Crystal	Space group	System	Method	Remark	Result
RaThN₂ (radium thorium nitride)	P6₃/mmc	-	ML-HSE06	-	predicted E_gap 1.13 eV
KLiPaSe₃ (potassium lithium protactinium selenide)	Cmcm	-	ML-r2SCAN+rVV10	-	conduction-band effective mass 10.2 m_0
Ba₂Si₄B₄CO₁₈	P1	-	ML-r²SCAN	-	optical dielectric constant 2.78
NiTaC2	P4/mmm	-	ML-r²SCAN	-	intrinsic resistivity at 300 K 26.6 uOhm cm
strontium metaphosphate	P3̄1m	-	ML-HSE06	-	optical dielectric constant 2.86
ordered Sn₀.₅Si₀.₅ (112̄0)	R3̄m	-	ML-r²SCAN	-	surface energy γ 0.93 J m-2
Sr₃Zn₈Ga₁₂Pd₂ intermetallic	I4/mmm	-	ML-r²SCAN	-	compression modulus 73 GPa
Si–a-Si₀.₈In₀.₂O₁.₉ interface	-	-	ML-r2SCAN with hybrid band edges, after melting in r2SCAN	this method failed a lab check	conduction band discontinuity (Si₀.₈In₀.₂O₁.₉ relative to Si) 1.29 eV
Bi₃GaO₆ (bismuth gallium oxide)	Cmc2₁	-	ML-r2SCAN, without spin-orbit coupling, over all directions	-	conduction-band effective mass 0.97 m_0
Fr3Nd(PO4)2	P21/m	-	ML-r²SCAN	-	conduction-band effective mass 0.44 m_0
NiB36N36	P3m1	Hg on B's site	an ML model of the study of a defect (r2SCAN, against HSE06's band edges)	further charges may be stable	ΔE_f of the defect at midgap under optimal growth conditions for its formation 6.27 eV
wurtz-stannite Ag₂CdGeS₄	-	Sb substituting for Ge	ML-HSE06	further charges may be stable	(1+/0) thermodynamic transition level above the valence band edge 1.21 eV
Au(111) on top of B-terminated ScB₂(0001) (aluminium diboride structure)	-	-	ML-r2SCAN+rVV10	this method failed a lab check	work of interfacial separation per unit area 2.90 J m-2
ReTcO₇ (rhenium technetium oxide)	Cm	-	ML-HSE06	-	predicted E_gap 3.97 eV
La₆Al₂C (lanthanum aluminum carbide)	Fm3̄m	(100) face	ML-RPBE	-	N adsorption energy (RPBE) -2.16 eV
potassium magnesium vanadate	R3̄	-	ML-r²SCAN	-	optical dielectric constant 2.78
Ti₇Pt₆Cu₃N₃ (titanium platinum copper nitride)	Pm3̄m	-	ML-r²SCAN	-	shear modulus of elasticity 93 GPa
Al0.9375Ga0.0625As/In0.25Ga0.75As0.625Sb0.375 on InP(001)	-	-	ML-HSE06 with spin–orbit coupling	this method failed a lab check	valence band step from In₀.₂₅Ga₀.₇₅As₀.₆₂₅Sb₀.₃₇₅ to Al₀.₉₃₇₅Ga₀.₀₆₂₅As -0.77 eV
Pt₃Pb contact to ZnS(110)	-	-	ML-r²SCAN	-	interfacial energy 0.72 J m-2
W₃Cd deposited on a-SiO₂	-	-	ML-r²SCAN	a learned potential made the glass	unrelaxed interfacial separation energy per unit area 0.66 J m-2
BiIr3Co4	P63/m	-	ML-r²SCAN	-	bare plasma frequency ω_pl 3.17 eV
magnesium	P6₃/mmc	dilute solid solution of silicon	ML-r²SCAN	-	solution energy relative to the elemental solute 0.08 eV
CaNiGe (calcium nickel germanide)	Pnma	interchange of one Ge atom and one Ni atom, charge: 0	ML-r²SCAN	-	swap energy ΔE_swap for two nearby atoms 1.68 eV
Ag₄Ni₃Sb₂O₁₀	C2/m	-	ML-r2SCAN+U and HSE06	-	optical dielectric constant 4.57
GaSb/Al₀.₅₆₂₅Ga₀.₄₃₇₅As₀.₅Sb₀.₅ heterojunction, (001) orientation, at the in-plane lattice constant of InAs	-	-	ML-HSE06 with spin–orbit coupling	this method failed a lab check	conduction band step from GaSb to Al₀.₅₆₂₅Ga₀.₄₃₇₅As₀.₅Sb₀.₅ 0.10 eV
Ba₂HfO₄ (barium hafnium oxide)	I4/mmm	N substituting for O, optimal growth conditions for forming the defect	ML-r2SCAN with HSE06 band edges	further charges may be stable	formation energy with the Fermi level at midgap 1.21 eV
Pd(111) on top of TaN(101̄0) (tungsten carbide structure)	-	-	ML-r2SCAN+rVV10	this method failed a lab check	work of interfacial separation per unit area 2.52 J m-2
Sc₂VN₃ (scandium vanadium nitride)	P4/mmm	-	ML-r²SCAN	-	intrinsic resistivity at 300 K 66 uOhm cm
Fm3̄m TiN(100) deposited on Fm3̄m Cs₂GeF₆(111)	-	-	ML-r2SCAN+rVV10 with HSE06 band edges	this method failed a lab check	n-SBH 0.83 eV
Mg₄In₃Pt intermetallic	I4/mmm	(101) face	ML-r²SCAN	-	surface energy γ 0.72 J m-2
Co(0001) on top of NiGe(011) (MnP structure)	-	-	ML-r2SCAN+rVV10	this method failed a lab check	work of interfacial separation per unit area 2.88 J m-2
LaFeIr₆ intermetallic	P4/mmm	-	ML-r²SCAN	-	shear modulus of elasticity 99 GPa